Estimated by a model fitted to DFT

ML-predicted r2SCAN+rVV10 run on FeAs2(001) covered by Ni3C(01-12) (remark: this method failed a lab check: work of separation) finished: work of separation = 3.22 J/m²